Surrogate-model predictions

I41/amd Mo2N(001) on F-43m YNiBi(100) by surrogate r2SCAN+rVV10 (remark: this method failed a lab check: work of separation) → work of interfacial separation 2.2 J/m^2